Estimated by a model fitted to DFT

compound & symmetry & case & theory & remark & result \\
\hline
InGaZnO$_4$ & P2/m, No. 10 & (B$_{Ga}$ + O$_{i}$) complex, ordered alloy & ML-predicted HSE & shallow levels aren't counted & (+1/0) level relative to the valence band maximum 1.01 eV \\
cubic GaAs & - & (Ga$_{As}$ + Co$_{i}$) complex & ML-predicted HSE & shallow levels aren't counted & (+1/0) level relative to the valence band maximum 0.25 eV \\
wurtzite AlN & - & (In$_{Al}$ + Zr$_{Al}$) complex & estimated HSE & shallow levels aren't counted & (+1/0) level relative to the valence band maximum 4.49 eV \\
4H-SiC & - & (Sc$_{Si}$ + Sn$_{Si}$) complex & surrogate HSE & - & pairing energy for Sc$_{Si}^{0}$ + Sn$_{Si}^{0}$ ⇌ (Sc$_{Si}$-Sn$_{Si}$)$^{0}$ (isolated defects minus complex) -0.05 eV \\
monoclinic HfO$_2$ & P2$_1$/c, No. 14 & (Cu$_{Hf}$ + H$_{i}$) complex & ML-estimated HSE & - & pairing energy for Cu$_{Hf}^{-3}$ + H$_{i}^{+1}$ ⇌ (Cu$_{Hf}$-H$_{i}$)$^{-2}$ (isolated defects minus complex) 1.71 eV \\
monoclinic ZrO$_2$ & - & (Ta$_{Zr}$ + Cu$_{i}$) complex & estimated HSE & - & pairing energy for Ta$_{Zr}^{+1}$ + Cu$_{i}^{+1}$ ⇌ (Ta$_{Zr}$-Cu$_{i}$)$^{+2}$ (isolated defects minus complex) -0.01 eV \\
bixbyite In$_2$O$_3$ & - & (Ni$_{i}$ + O$_{i}$) complex & estimated HSE & - & pairing energy for Fermi energy at mid-gap (isolated defects minus complex) 0.33 eV \\
cubic InP & F$\bar{4}$3m, No. 216 & (Ga$_{In}$ + Ga$_{P}$) complex & surrogate HSE & shallow levels aren't counted & (+4/+2) level relative to the valence band maximum 0.04 eV \\
alpha-Al$_2$O$_3$ & - & (I$_{O}$ + O$_{i}$) complex & ML-predicted HSE & - & pairing energy for neutral defects (isolated defects minus complex) 4.23 eV \\
wurtzite GaN & - & (Ti$_{Ga}$ + H$_{i}$) complex & ML-predicted HSE & - & pairing energy for Ti$_{Ga}^{+1}$ + H$_{i}^{-1}$ ⇌ (Ti$_{Ga}$-H$_{i}$)$^{0}$ (isolated defects minus complex) 1.3 eV \\
alpha-quartz GeO2 & P3121 & Nb on Ge's site next to P on Ge's site & surrogate HSE & shallow levels aren't counted & (0/−1) level relative to the valence band maximum 5.45 eV \\
cubic Sc$_2$O$_3$ & Ia$\bar{3}$, No. 206 & (N$_{O}$ + K$_{i}$) complex & ML-HSE & shallow levels aren't counted & (+5/+3) level relative to the valence band maximum 1.16 eV \\
low quartz (SiO$_2$) & - & (Ge$_{Si}$ + C$_{i}$) complex & estimated HSE & - & pairing energy for Fermi energy at the valence band edge (isolated defects minus complex) 0.41 eV \\
A-type La$_2$O$_3$ & - & (Na$_{La}$ + V$_{O}$) complex & ML-estimated HSE & - & pairing energy for Na$_{La}^{-2}$ + V$_{O}^{0}$ ⇌ (Na$_{La}$-V$_{O}$)$^{-2}$ (isolated defects minus complex) -0.02 eV \\
β-Ga$_2$O$_3$ & - & (La$_{Ga}$ + Fe$_{i}$) complex & surrogate HSE & shallow levels aren't counted & (+1/0) level relative to the valence band maximum 3.68 eV \\
Ir & Fm-3m & Se migration by the vacancy mechanism, fcc, on Ir's site, paired with a vacancy of Ir & ML-estimated r²SCAN & - & migration barrier 2.06 eV \\
bixbyite Y$_2$O$_3$ & - & (Al$_{Y}$ + Cl$_{O}$) complex & ML-estimated HSE & - & pairing energy for Al$_{Y}^{+2}$ + Cl$_{O}^{+1}$ ⇌ (Al$_{Y}$-Cl$_{O}$)$^{+3}$ (isolated defects minus complex) 0.77 eV \\
sinoite (Si$_2$N$_2$O) & - & (Ca$_{Si}$ + O$_{N}$) complex & ML-estimated HSE & - & pairing energy for Ca$_{Si}^{-2}$ + O$_{N}^{-1}$ ⇌ (Ca$_{Si}$-O$_{N}$)$^{-3}$ (isolated defects minus complex) -0.05 eV \\
ZrSiO$_4$ & I4$_1$/amd, No. 141 & (Cd$_{Zr}$ + F$_{O}$) complex & ML-predicted HSE & shallow levels aren't counted & (−1/−3) level's depth below the conduction band minimum 0.38 eV \\
ZnTe & F$\bar{4}$3m, No. 216 & diffusion of the Se$_{Te}$-V$_{Te}$ complex, zinc-blende, charge state +2 & ML-estimated r²SCAN & - & migration barrier 1.48 eV \\
C & Fd-3m & S on C's site next to interstitial Li & ML-estimated HSE & - & pairing energy for S$_{C}^{0}$ + Li$_{i}^{+1}$ ⇌ (S$_{C}$-Li$_{i}$)$^{+1}$ (isolated defects minus complex) 1.78 eV \\
zinc-blende GaSb & F-43m & Re on Ga's site next to a vacancy of Ga & ML-estimated HSE & - & pairing energy for Fermi energy at mid-gap (isolated defects minus complex) 0.86 eV \\
zinc-blende ZnS & F$\bar{4}$3m, No. 216 & (P$_{Zn}$ + Cu$_{i}$) complex & ML-predicted HSE & - & pairing energy for P$_{Zn}^{-1}$ + Cu$_{i}^{+1}$ ⇌ (P$_{Zn}$-Cu$_{i}$)$^{0}$ (isolated defects minus complex) 1.36 eV \\
diamond-cubic Ge & Fd$\bar{3}$m, No. 227 & (W$_{Ge}$ + Mn$_{i}$) complex & estimated HSE & - & pairing energy for Fermi energy at the conduction band edge (isolated defects minus complex) 0.85 eV \\